Q: What does ML-r2SCAN with HSE06 band edges give for Si-site P (PSi) in wurtzite-kesterite Cu$_{2}$S$_{4}$SiZn (remark: further charges may be stable)?
A: The (0/-) acceptor level above the valence band is 1.8 eV.